Task: estimate the ML-r²SCAN+U+rVV10 result for the (101) surface of VCo2IrWO8 (I-4).
Answer: ionization potential (IP) 5.59 eV

Task: estimate the ML-r²SCAN result for the (10-10) surface of Cs3La3AlCrO10 (P63/m).
Answer: ionization potential (IP) 2.71 eV

Q: What does ML-r²SCAN+rVV10 give for a (001) slab of BiOBr (bismuth oxybromide) (#130)?
A: The ionization potential (IP) is 7.41 eV.

Q: What does ML-r²SCAN give for Rb2SnAs2S6(0001) (#147)?
A: The ionization potential (IP) is 3.92 eV.

Q: What does ML-r²SCAN+rVV10 give for LiSiAsTe(100) (#29)?
A: The ionization potential (IP) is 5.11 eV.

Task: estimate the ML-r²SCAN result for Cs2Te2Se(210) (#62).
Answer: ionization potential (IP) 4.06 eV

Task: estimate the ML-r²SCAN+rVV10 result for Sm4Lu2O9(110) (#12) (remark: 4f levels left out).
Answer: ionization potential (IP) 5.20 eV

Q: What does ML-r²SCAN give for scheelite-type sodium dysprosium tungstate(100) (#82) (remark: 4f levels left out)?
A: The ionization potential (IP) is 7.77 eV.

Task: estimate the ML-r²SCAN+rVV10 result for LiCu4Mg9BeGa5Te20(100) (#82).
Answer: ionization potential (IP) 5.14 eV

Q: What does ML-r²SCAN give for the (120) surface of Cu2HgGeS4 (Pmn21)?
A: The ionization potential (IP) is 5.10 eV.

Q: What does ML-r²SCAN+rVV10 give for RbNaZn2Sb6Te12(001) (#5)?
A: The ionization potential (IP) is 3.81 eV.

Q: What does ML-r²SCAN+rVV10 give for a (100) slab of LiScO2 (lithium scandate) (#14)?
A: The ionization potential (IP) is 5.76 eV.

Task: estimate the ML-r²SCAN+rVV10 result for a (010) slab of K2TcI6 (potassium hexaiodotechnetate(IV)) (#14).
Answer: ionization potential (IP) 6.13 eV

Q: What does ML-r²SCAN give for Rb2NaBP2(11-1) (#12)?
A: The ionization potential (IP) is 3.20 eV.

Q: What does ML-r²SCAN+rVV10 give for a (0001) slab of PtS2 (platinum disulfide) (#166)?
A: The ionization potential (IP) is 6.24 eV.

Q: What does ML-r²SCAN give for AlGa2As3(010) (#9)?
A: The ionization potential (IP) is 5.34 eV.